These calculated values have been blurred a little, so none is exact

monoclinic ZrO2 (space group P21/c), complex of F at a site normally held by O and Sc at a site normally held by Zr at nearest-neighbour separation
functional: approximate HSE06
energy lowering upon pairing, F_O(+1) + Sc_Zr(-1) → F_O–Sc_Zr(0): 0.42 eV

bulk hexagonal BN, Be_B-H_i complex
functional: approximate HSE06
complex binding energy for total charge 0: 2.24 eV

diamond cubic Si, nearest-neighbor pair of a nickel interstitial and boron on the silicon site
functional: approximate HSE06
energy released by the reaction B_Si(-1) + Ni_i(0) + h⁺ → B_Si–Ni_i(0): 0.63 eV

alpha-quartz GeO2, P on Ge's site next to interstitial H
functional: approximate HSE06
energy gain upon P_Ge(+1) + H_i(+1) → P_Ge–H_i(+2): -0.84 eV

β-Si3N4, C on Si's site next to a vacancy of N
functional: approximate HSE06
remark: C_Si–v_N can rearrange into a lower defect
binding energy of the pair in charge state -1: 1.67 eV

wurtzite AlN, nearest-neighbor pair of a Zr_Al substitution and a Be_Al substitution
functional: approximate HSE06
fixed-charge binding energy (q = -1): 0.94 eV

monoclinic HfO2, nearest-neighbour configuration of F on the O sublattice and a single Ca atom replacing Hf
functional: approximate HSE06
remark: the host may rearrange around Ca_Hf(0)
binding energy (positive if they attract) (between neutral defects): 4.33 eV

wurtzite GaN, P_N-S_N complex
functional: approximate HSE06
binding energy (attraction positive) for P_N(0) + S_N(+1) → P_N–S_N(+1): 0.31 eV

sinoite (Si2N2O), one N atom in place of a host O atom immediately neighbouring the Al_Si substitutional defect
functional: approximate HSE06
defect-pair binding energy for Al_Si(-1) + N_O(0) → Al_Si–N_O(-1): -0.25 eV

HfZrO4 (space group Pc), N on O's site next to Y on Zr's site, an ordered alloy
functional: approximate HSE06
remark: the host may rearrange around N_O–Y_Zr(+4); N_O–Y_Zr(+4) may not be converged; the host may rearrange around N_O(+5); N_O(+5) may not be converged
charge-conserving binding energy for N_O(+5) + Y_Zr(-1) → N_O–Y_Zr(+4): 0.59 eV

α-Al2O3, substitutional Ga on the Al sublattice paired with a Cu_i interstitial
functional: approximate HSE06
binding energy (positive if they attract) (Ga_Al(0) + Cu_i(+1) → Ga_Al–Cu_i(+1)): -0.06 eV

hexagonal La2O3 (space group P-3m1), single F atom replacing O in the first coordination shell of Ge occupying one La site
functional: approximate HSE06
remark: the host may rearrange around F_O–Ge_La(-2)
stabilization energy of the pair in F_O(+1) + Ge_La(-3) → F_O–Ge_La(-2): 0.4 eV

β-Ga2O3, Ge on the Ga site beside a Ge atom occupying a Ga site
functional: approximate HSE06
neutral-state association energy: 0.25 eV

α-quartz SiO2, Mg-on-Si substitution immediately neighbouring a single S atom replacing O
functional: approximate HSE06
binding energy associated with Mg_Si(-2) + S_O(0) → Mg_Si–S_O(-2): 0.7 eV

2H-MoS2, single F atom replacing S as a nearest neighbour of a single Ti atom replacing Mo
functional: approximate HSE06
binding energy (positive if they attract) (Fermi level at mid-gap): 1.35 eV

4H-SiC, Ge on the Si sublattice immediately neighbouring Ti at a site normally held by Si
functional: approximate HSE06
binding energy when E_F lies at mid-gap: -0.52 eV

InGaZnO4 (space group P2/m), Hf_In-Si_Ga complex, an ordered alloy
functional: approximate HSE06
neutral-state association energy: -0.56 eV

CaF2 (space group Fm-3m), complex of the O-on-F substitution and the V_Ca defect at nearest-neighbour separation
functional: approximate HSE06
remark: the host may rearrange around O_F–v_Ca(-1); O_F–v_Ca can rearrange into a lower defect; the host may rearrange around O_F(+1)
energy released by the reaction O_F(+1) + v_Ca(-2) → O_F–v_Ca(-1): 1.96 eV

zinc-blende GaAs, 1NN complex of a single Be atom replacing Ga with the Ga_As substitutional defect
functional: approximate HSE06
fixed-charge binding energy (q = 0): 0.49 eV

rutile TiO2, Ga_Ti-Mg_Ti complex
functional: approximate HSE06
remark: sensitive to the host's soft mode; Ga_Ti–Mg_Ti(0) may not be converged
E_B (neutral): 0.59 eV

C-type Sc2O3, first-neighbour pair formed by one N atom in place of a host O atom and the Al-on-Sc substitution
functional: approximate HSE06
pair binding energy at total charge +2: 0.57 eV

wurtzite ZnO, nearest-neighbor pair of F in place of one O atom and substitutional Cl on the O sublattice
functional: approximate HSE06
binding energy of the +2 complex: -0.34 eV

rutile SnO2, In_Sn-Sb_Sn complex
functional: approximate HSE06
binding energy (attraction positive) for In_Sn(-1) + Sb_Sn(+1) → In_Sn–Sb_Sn(0): 0.57 eV

rhombohedral LaAlO3, substitutional Si on the Al site directly beside a single Si atom replacing Al
functional: approximate HSE06
pair binding energy for a Fermi level at the valence band's top: -0.24 eV